Predictions of a model fitted to DFT for known or invented materials.

When amorphous ZrO2 covered by IrRh, with 2 O/nm² at the interface is calculated with ML-r²SCAN (remark: a learned potential made the glass; this method failed a lab check), the gate electrode EWF is 5.06 eV.

When amorphous ZrO2 covered by IrAu is calculated with ML-r²SCAN (remark: a learned potential made the glass; this method failed a lab check), the gate electrode EWF is 4.81 eV.

When amorphous Al2O3 covered by VSr is calculated with ML-r²SCAN (remark: a learned potential made the glass; this method failed a lab check), the gate electrode EWF is 3.27 eV.

We ran ML-r²SCAN on crystalline NbZrC2 on amorphous HfSiO4 (remark: a learned potential made the glass; this method failed a lab check) and found that its gate electrode EWF is 4.28 eV.